Task: estimate the ML-r2SCAN+rVV10 result for a film of SnTe(100) on Ru(0001).
Answer: shortest interatomic distance across the interface 2.63 Å

Q: What does ML-DFT (r2SCAN) give for Ca<sub>11</sub>AlP<sub>9</sub> (No. 11)?
A: The h⁺ polaron binding energy is 47 meV.

Task: estimate the ML-r2SCAN with spin–orbit coupling result for InSc<sub>3</sub>O<sub>6</sub> (No. 206).
Answer: spin-splitting energy ΔE (CB) 0.0 meV

Q: What does ML-DFT (r2SCAN) give for Ta<sub>6</sub>OPd (No. 65)?
A: The Poisson ratio is 0.338.

Q: What does ML-DFT (r2SCAN) give for CaLa<sub>2</sub>Al<sub>6</sub> (No. 191) (remark: probably metallic, and in good metals electrons carry most of the heat)?
A: The glass limit of κ<sub>lat</sub> is 0.86 W/(m·K).

Q: What does ML-DFT (r2SCAN) give for YTaO<sub>4</sub> (No. 30)?
A: The specific heat at constant volume at 298 K is 0.342 J/g·K.

Task: estimate the ML-r2SCAN shifted to the HSE06 gap result for Rb<sub>2</sub>BaZrO<sub>4</sub> (No. 82).
Answer: refractive index at 589 nm 1.77

Task: estimate the ML-DFT (r2SCAN) result for KBaPO4 (Pnma).
Answer: phonon contribution to the Helmholtz free energy (T = 50 K) 72.0 meV per atom